Estimates, from a fitted model

# ML-estimated Debye temperature θ_D [K]; ML-estimated average atomic volume [Å³]
Mo$_{4}$Mn$_{2}$Te$_{8}$ = 164 24.5
Sn$_{3}$Hg$_{4}$Se$_{10}$Pb = 148 27.6
CdAu$_{2}$ = 166 17.84
GdNi$_{3.93}$B$_{1.07}$ = 399 12.51
Cl$_{9}$Er$_{2}$Rb$_{3}$ = 176 30.6
Li$_{3}$Zn$_{2}$VO$_{6}$ = 490 10.96
ScCoB$_{5}$O$_{10}$ = 850 8.65
BaCuSi (space group P213) = 246 25.1
CdNi$_{2}$As$_{2}$ = 248 15.86
CaGa0.12Al0.88Ge (space group P-6m2) = 304 22.7
Ca$_{0.9}$Sr$_{0.1}$Pd$_{3}$P = 236 16.91
Tm$_{5}$Ru$_{2}$O$_{12}$ = 419 12.41
PdBr (space group P-6m2) = 161 22.6
ZrRhSi = 399 15.86
MnGe$_{2}$O$_{4}$ (space group No. 166) = 428 12.15
P$_{6}$Yb$_{3}$Zn$_{4}$ = 321 19.34
Mn2FeGe2 = 371 13.91
SrHf$_{15}$Si$_{15}$ = 406 17.59
Ga2Pd8S = 287 14.77
Hf$_{6}$Cd$_{5}$O = 236 19.57
LaNi2P0.43Ge1.57 = 330 16.83
ScCoC$_{2}$ = 612 10.40
Sr$_{3}$Fe$_{2}$Si$_{3}$O$_{12}$ = 597 12.06
PdAs2Li = 276 17.02